Estimated by a model fitted to DFT

ML-estimated r2SCAN+rVV10 run on P63/mmc WS2(0001) on Fm-3m Na2O(110) finished: work of separation = 0.37 J m-2
ML-estimated r2SCAN+rVV10 run on R-3m RbTbSe2(10-11) on P41212 SiO2(100) finished: work of separation = 1.67 J m-2
ML-estimated r2SCAN+rVV10 run on P-6m2 NbN(10-11) on I-42d CuGaS2(101) (remark: this method failed a lab check: work of separation) finished: work of separation = 2.28 J m-2
ML-estimated r2SCAN+rVV10 run on I4/mmm WSi2(001) on Fm-3m HgPo(110) finished: work of separation = 1.64 J m-2
ML-estimated r2SCAN+rVV10 run on Pm-3m Cu3Au(110) on P-4m2 HgCdTe2(100) [zincblende (110)] (remark: this method failed a lab check: work of separation) finished: work of separation = 1.45 J m-2
ML-estimated r2SCAN+rVV10 run on CaTi2O4 (001)/Ti3Ge (110) finished: work of separation = 2.75 J m-2
ML-estimated r2SCAN+rVV10 run on Fm-3m Pt(111) on P42/mnm IrO2(101) finished: work of separation = 2.23 J m-2
ML-estimated r2SCAN+rVV10 run on NiGe (210) (MnP structure)–Ir (001) interface (remark: this method has passed no lab check, and failed one on pairs that react) finished: work of separation = 3.97 J m-2
ML-estimated r2SCAN+rVV10 run on CuAu (110)/LaZn5 (10-10) finished: work of separation = 2.71 J m-2
ML-estimated r2SCAN+rVV10 run on KTaO3 (110) (cubic perovskite structure)–Y (0001) interface (remark: this method failed a lab check: a work of adhesion's change between two substrates) finished: work of separation = 2.37 J m-2
ML-estimated r2SCAN+rVV10 run on Si (100)/FeAs2 (010) finished: work of separation = 2.07 J m-2
ML-estimated r2SCAN+rVV10 run on HfH2 (112)/TiW (100) [bcc (100)] finished: work of separation = 3.72 J m-2
ML-estimated r2SCAN+rVV10 run on Pt3Si (10-1)/CrSi2 (10-10) (remark: this method failed a lab check: work of separation) finished: work of separation = 3.91 J m-2
ML-estimated r2SCAN+rVV10 run on Pr2O2Te (103)/LiZnP (110) finished: work of separation = 0.85 J m-2
ML-estimated r2SCAN+rVV10 run on Zr5Al3C (0001)/Zr2InN (0001) finished: work of separation = 3.49 J m-2
ML-estimated r2SCAN+rVV10 run on Nb3Sn (110)/NdSb (100) finished: work of separation = 2.22 J m-2
ML-estimated r2SCAN+rVV10 run on R-3c NaNO3(11-20) on R3m MoS2(0001) finished: work of separation = 0.21 J m-2
ML-estimated r2SCAN+rVV10 run on Cu (100)/K2Pt (110) (remark: this method failed a lab check: work of separation) finished: work of separation = 1.49 J m-2
ML-estimated r2SCAN+rVV10 run on Pmmn Ag3Sn(100) on P63/mmc NiSb(10-10) finished: work of separation = 1.31 J m-2
ML-estimated r2SCAN+rVV10 run on P63/mmc Cr2AlC(0001) on P2/c ScNbO4(110) (remark: this method failed a lab check: work of separation) finished: work of separation = 1.99 J m-2
ML-estimated r2SCAN+rVV10 run on FePd (101)/TiSe (10-10) finished: work of separation = 1.9 J m-2
ML-estimated r2SCAN+rVV10 run on MoGe2 (001)/ThP (100) finished: work of separation = 1.99 J m-2
ML-estimated r2SCAN+rVV10 run on Ni3Si (111)/YGa2 (0001) finished: work of separation = 3.31 J m-2
ML-estimated r2SCAN+rVV10 run on LaZn (110)/InGaSb2 (112) [zincblende (110)] (remark: this method failed a lab check: work of separation) finished: work of separation = 1.65 J m-2
ML-estimated r2SCAN+rVV10 run on TaO2 (100)/Ba3SnO (111) finished: work of separation = 1.32 J m-2
ML-estimated r2SCAN+rVV10 run on Pm-3m LaPb3(100) on Fm-3m LaMg3(100) finished: work of separation = 1.65 J m-2
ML-estimated r2SCAN+rVV10 run on I4/mcm CuAl2(211) on Pm-3m ScF3(110) (remark: this method failed a lab check: work of separation) finished: work of separation = 0.52 J m-2
ML-estimated r2SCAN+rVV10 run on Fm-3m TaC(100) on Pm-3m LaCd(110) finished: work of separation = 1.86 J m-2
ML-estimated r2SCAN+rVV10 run on TiSe2 (0001)/CoSi (100) finished: work of separation = 1.08 J m-2
ML-estimated r2SCAN+rVV10 run on I4/m Ti5Se4(110) on P42/mnm Ti2N(111) finished: work of separation = 2.06 J m-2
ML-estimated r2SCAN+rVV10 run on NiAs (10-10)/MoN (11-20) finished: work of separation = 2.03 J m-2
ML-estimated r2SCAN+rVV10 run on InTaO4 (−111) (wolframite structure)–Ba (110) interface (remark: this method failed a lab check: a work of adhesion's change between two substrates) finished: work of separation = 2.38 J m-2